Properties predicted by machine learning for possibly hypothetical materials (not simulated directly):

With ML-r²SCAN+rVV10 with HSE06 band edges, we obtain for the SiC(110) (zinc blende structure)/Re(0001) interface an electron barrier of 0.61 eV.
Calculations on the YAlO3(001) (orthorhombic perovskite type)/In(101) interface with ML-r²SCAN+rVV10 with HSE06 band edges yield an electron barrier of 3.24 eV.
With ML-r²SCAN+rVV10 with HSE06 band edges, we obtain for the TeO2(100) (paratellurite type)/Ni(111) interface an electron barrier of 1.95 eV.
With ML-r²SCAN+rVV10 with HSE06 band edges, we obtain for Pd(111) on Ca-ended CaTiO3(010) (orthorhombic perovskite structure) an electron barrier of 1.73 eV.